At the ML-HSE06 level, MgZn3MoO7 (space group P2_1, No. 4) shows an electronic permittivity of 3.7. At the ML-r2SCAN+U and HSE06 level, KNa7Mg4O8 (space group P-3m1, No. 164) shows an electronic permittivity of 2.7. At the ML-r2SCAN and r2SCAN+rVV10 level, CsPaAt6 (space group R-3m, No. 166) shows an electronic permittivity of 4.9. According to ML-PBEsol+U, on the structure from r2SCAN+rVV10, Sr14Ca8Al2Se25 (space group Immm, No. 71) has an electronic permittivity of 5.1. At the ML-r2SCAN level, Ca4CdO5 (space group I4/m, No. 87) shows an electronic permittivity by r2SCAN of 3.8. According to ML-r2SCAN and HSE06, Li3Al4SiC7N13 (space group P-3m1, No. 164) has an electronic permittivity of 3.5. According to ML-r2SCAN, Li4BiYO6 (space group P-4m2, No. 115) has an electronic permittivity by r2SCAN of 3.9. According to ML-HSE06, RbVOCl4 (space group C2, No. 5) has an electronic permittivity of 3.2. According to ML-r2SCAN, V7Zn2In2Ag3O21 (space group P-1, No. 2) has an electronic permittivity of 5.2. According to ML-HSE06, scheelite-type silver metaperiodate has an electronic permittivity of 4.0. According to ML-r2SCAN, K4Be3(PO4)3Cl (space group P-43n) has an electronic permittivity of 2.3. According to ML-HSE06, on the structure from r2SCANh, YSc3(BO3)4 (space group P-1, No. 2) has an electronic permittivity in HSE06 of 3.3. At the ML-r2SCAN level, calcium carbodiimide (space group Pnnm, No. 58) shows an electronic permittivity of 3.2. At the ML-HSE06 level, Li2CoGeS4 (space group Pc, No. 7) shows an electronic permittivity of 4.7. At the ML-HSE06 level, RbDyZnTe3 (space group Cmcm) shows an electronic permittivity of 6.0. According to ML-r2SCAN and r2SCAN+rVV10, SiGe2Sb4Au4S14 (space group P-1) has an electronic permittivity of 7.5. According to ML-r2SCAN, Ag2MgGeS4 (space group Pmn2_1, No. 31) has an electronic permittivity by r2SCAN of 5.6. At the ML-r2SCAN and r2SCAN+rVV10 level, LiYI4 (space group P2/m) shows an electronic permittivity of 4.1. At the ML-r2SCAN level, ordered Sc0.5Al0.5N (space group Pmc2_1, No. 26) shows an electronic permittivity of 5.4. According to ML-r2SCAN, V3Zn2Sn4O12F3 (space group P-3m1, No. 164) has an electronic permittivity by r2SCAN of 4.3. At the ML-r2SCAN level, Al2ZnInGa2TeAs5 (space group P-1) shows an electronic permittivity by r2SCAN of 10. At the ML-r2SCAN level, LiHg2AlSe4 (space group I-42m, No. 121) shows an electronic permittivity by r2SCAN of 7.0. At the ML-r2SCAN level, Na2Sr6Sn11Bi2OsO36 (space group P1) shows an electronic permittivity of 4.6. According to ML-r2SCAN, glaserite-type K3ScV2O8 has an electronic permittivity of 3.4. According to ML-r2SCAN and HSE06, Mg3SbP (space group Pnma) has an electronic permittivity of 9. According to ML-r2SCAN, AlSi2Te10As5 (space group Pc, No. 7) has an electronic permittivity of 11. At the ML-HSE06, on the structure from r2SCAN+U level, Cu2Fe3Sb(PO4)6 (space group P1) shows an electronic permittivity of 3.2. At the ML-r2SCAN and HSE06 level, Ag2F3 (space group C2/c, No. 15) shows an electronic permittivity of 3.9. According to ML-PBEsol+U, Ti3SiO6 (space group I4/mmm, No. 139) has an electronic permittivity of 6.0. At the ML-r2SCANh level, LuAgTe2 (space group P3m1, No. 156) shows an electronic permittivity of 8. At the ML-HSE06 level, ordered Mg0.25Cd0.75Se (space group I-42m, No. 121) shows an electronic permittivity of 5.5. According to ML-HSE06, Mn2HF3 (space group Cm, No. 8) has an electronic permittivity of 2.6.